ML estimates for materials that may not exist (not simulated directly)

formula, symmetry, system, theory, remark, result
hexagonal Mo4YLa3P12, P-62m, -, ML-DFT (r2SCAN), -, formation energy -0.93 eV per atom
amorphous Ga81Zr11Al4Y4 oxide, -, -, ML-r2SCAN+rVV10, a learned potential made the glass, Young's modulus 119 GPa
"AlxGa1−xAs (x = 0.5625)/InxGa1−xSb (x = 0.3125) heterojunction, (110) orientation, at the in-plane lattice constant of GaSb", -, -, ML-HSE06 + spin-orbit coupling, this method failed a lab check, hole barrier from the first layer into the second -0.74 eV
hexagonal InZr4AsN2, P-6m2, -, ML-DFT (r2SCAN), -, shear modulus 94 GPa
TlLaCu2Cl8, P21/m, -, ML-hybrid DFT (HSE06), -, estimated band gap 1.97 eV
β-Al1.25In0.5Ga0.25O3/β-In0.5Ga1.5O3 on β-AlIn0.25Ga0.75O3(010), -, -, an ML model of a dielectric-dependent hybrid + spin-orbit coupling, this method failed a lab check, electron barrier from the first layer into the second -0.90 eV
hexagonal ruthenium, P63/mmc, dilute Ag dopant, ML-DFT (r2SCAN), -, heat of solution from its element 2.03 eV
"amorphous C69Te31 (at.%, mass density 2.225 g cm⁻³)", -, -, ML-r2SCAN+rVV10, a learned potential made the glass, formation energy 0.37 eV/atom
monoclinic BaSc2As4O14, C2/c, -, ML-r2SCAN+U, without LO-TO splitting, highest zone-center phonon frequency 961 cm⁻¹
orthorhombic AlNi6Sc5, Immm, -, ML-DFT (r2SCAN), -, bulk modulus 123 GPa
Immm CsO(010) on I-42d AgInSe2(110), -, -, ML-r2SCAN+rVV10 with HSE06 band edges, -, valence offset (film less substrate) 0.42 eV
SrN2O6(100) (Pa-3)/YAg(110) (Pm-3m) interface, -, -, ML-r2SCAN+rVV10, this method failed a lab check, work of separation 3.50 J/m²
ZrTiSe4 bilayer, -, -, ML-r2SCAN+rVV10, this method failed a lab check, work of separation 0.310 J/m²
trigonal InBiSO6, P-31c, -, ML-DFT (r2SCAN), -, static dielectric constant 34.8
orthorhombic Be2ZnSe3, Imm2, "(121) surface plane, from the bulk band edges", ML-hybrid DFT (HSE06), -, ionization potential 6.28 eV
trigonal Ni3Mn3Sr2As9, P3m1, -, ML-PBEsol + spin-orbit coupling, -, resistivity at 300 K 81 μΩ cm